crystal & symmetry & case & theory & remark & result \\
\hline
Sb(0001)/1L h-BN & - & - & ML-r²SCAN+rVV10 with HSE06 band edges & this method failed a lab check & barrier height Φ$_{Bn}$ 3.1 eV \\
ScNiGa2 on ZnO(0001) & - & - & ML-r²SCAN with HSE06 band edges & this method failed a lab check & barrier height Φ$_{Bn}$ -0.8 eV \\
GaN covered by a-Mg$_{0.8}$Hf$_{0.2}$O$_{1.2}$ & - & - & ML-r²SCAN with hybrid band edges & a learned potential made the glass; this method failed a lab check & electron barrier height 1.2 eV \\
amorphous titanium-phosphorus-tellurium-sulfur (15 at.% Ti, 9 at.% P, 33 at.% Te and 43 at.% S) & - & - & ML-r²SCAN+rVV10 & a learned potential made the glass & density 3.9 g cm⁻³ \\
two-layer TaNi$_{2}$Se$_{3}$ & - & - & ML-r²SCAN+rVV10 & this method failed a lab check & energy per unit area required to separate the layers 0.34 J/m² \\
gallium aluminum oxide GaAlO$_{3}$ & Pm-3m & (100) facet, from the bulk band edges & ML-DFT-HSE06 & - & ionisation energy 7.5 eV \\
crystalline Os$_{3}$WC$_{4}$ on top of a-Al$_{2}$O$_{3}$ & - & - & ML-DFT-r2SCAN & a learned potential made the glass; this method failed a lab check & metal gate effective work function 4.5 eV \\
LaCeNiPt intermetallic & Amm2 & - & ML-DFT-r2SCAN & - & shear modulus G 21 GPa \\
calcium copper germanide CaCu$_{2}$Ge & R-3m & (0001) facet & ML-DFT-r2SCAN & - & WF 2.5 eV \\
Ni(100) on an As$_{2}$Te$_{3}$(001) substrate & - & - & ML-r²SCAN+rVV10 with HSE06 band edges & this method failed a lab check & barrier height Φ$_{Bn}$ 0.1 eV \\
β-AlIn$_{0.5}$Ga$_{0.5}$O$_{3}$/β-AlIn$_{0.25}$Ga$_{0.75}$O$_{3}$ grown on β-In$_{0.25}$Ga$_{1.75}$O$_{3}$(−201) & - & - & an ML model of a dielectric-dependent hybrid + SOC & this method failed a lab check & valence-band offset (first layer minus the second layer) 0.2 eV \\
Zr2Fe2In & P4/mbm & In and Fe on each other's sites, charge: 0 & ML-DFT-r2SCAN & - & site-exchange energy for two neighboring atoms 1.0 eV \\
Hf3TiSiNi5 & P-421m & - & ML-DFT-r2SCAN & - & shear modulus G 53 GPa \\
amorphous gallium-germanium-arsenic-tellurium-sulfur (11 at.% Ga, 13 at.% Ge, 22 at.% As, 30 at.% Te and 24 at.% S) & - & - & an ML model of a learned potential & - & density 4.5 g cm⁻³ \\
iridium titanium oxide IrTiO$_{3}$ & P1 & - & ML-r²SCAN+U & without LO-TO splitting & highest-frequency Γ mode without LO–TO splitting 706 cm⁻¹ \\
amorphous Al84Si16 oxynitride with 28% N & - & - & ML-r²SCAN with HSE06's shift & a learned potential made the glass; this method failed a lab check & estimated Tauc gap energy E$_{T}$ 4.9 eV \\